Approximate values from a learned model for real and hypothetical materials (not calculations).

| compound | space group | functional | E$_{form}$ [eV atom⁻¹] |
|---|---|---|---|
| Ca$_{3}$Tl$_{2}$Ag$_{2}$Pd$_{3}$ | No. 113 | ML-r²SCAN | -0.48 |